Surrogate-model predictions

β-Ga2O3 [C2/m], Ti on Ga's site next to interstitial Li / ML-predicted HSE06 (remark: shallow levels aren't counted) / trap depth E_c − E_t (+/2+): 1.07 eV
o-HfO2 [Pca21], Mg-Li pair (Mg_Hf–Li_i) / estimated HSE06 / association energy (> 0 is attractive) for Mg_Hf′′ + Li_i′ ⇌ (Mg_Hf–Li_i)′′′: 0.18 eV
3C-SiC [F-43m], Au on Si's site next to B on Si's site / estimated HSE06 / association energy (> 0 is attractive) for Fermi energy at the valence band edge: 0.58 eV
2H-MoS2, Ca-Ga pair (Ca_Mo–Ga_Mo) / ML-predicted HSE06 / association energy (> 0 is attractive) for Ca_Mo′ + Ga_Mo′ ⇌ (Ca_Mo–Ga_Mo)′′: 0.62 eV
α-quartz SiO2 [P3221], Re-Li pair (Re_Si–Li_i) / ML-HSE06 / association energy (> 0 is attractive) for Re_Si′ + Li_i′ ⇌ (Re_Si–Li_i)′′: 0.8 eV
rutile SnO2 [P42/mnm], Cd on Sn's site next to interstitial F / ML-estimated HSE06 / association energy (> 0 is attractive) for neutral defects: 0.77 eV
2H-WSe2 [P63/mmc], N on Se's site next to Zr on W's site / ML-estimated HSE06 / association energy (> 0 is attractive) for N_Se′ + Zr_W′ ⇌ (N_Se–Zr_W)′′: 0.06 eV
c-In2O3, Se-vacancy pair (Se_O–Vac_In) / ML-estimated HSE06 / association energy (> 0 is attractive) for Se_O^•• + Vac_In^• ⇌ (Se_O–Vac_In)^•••: 5.55 eV
C [Fd-3m], As-Cl pair (As_C–Cl_i) / estimated HSE06 (remark: shallow levels aren't counted) / trap level E_t − E_v (+/2+): 1.66 eV
wurtzite AlN, Cd-Lu pair (Cd_Al–Lu_Al) / ML-HSE06 / association energy (> 0 is attractive) for Cd_Al^• + Lu_Al^× ⇌ (Cd_Al–Lu_Al)^•: 0.12 eV
wurtzite ZnO [P63mc], Cu-N pair (Cu_Zn–N_i) / surrogate HSE06 / association energy (> 0 is attractive) for Cu_Zn^× + N_i^× ⇌ (Cu_Zn–N_i)^×: 0.64 eV
Si2N2O [Cmc21], vacancy-Fe pair (Vac_Si–Fe_i) / surrogate HSE06 (remark: shallow levels aren't counted) / trap level E_t − E_v (0/+): 1.53 eV
hexagonal GaN, Hf-Lu pair (Hf_Ga–Lu_Ga) / ML-predicted HSE06 / association energy (> 0 is attractive) for neutral defects: 0.07 eV
ZrSiO4 [I41/amd], N migration by the interstitial mechanism, zircon-type, charge -1 / surrogate HSE06 / migration barrier: 1.46 eV
zincblende SiGe, Zn-Zn pair (Zn_Ge–Zn_Si), alloy in an ordered configuration / ML-HSE06 / association energy (> 0 is attractive) for Fermi energy at the valence band edge: 0.73 eV
rutile (TiO2), Sc-Si pair (Sc_Ti–Si_Ti) / estimated HSE06 (remark: shallow levels aren't counted) / trap level E_t − E_v (0/+): 0.43 eV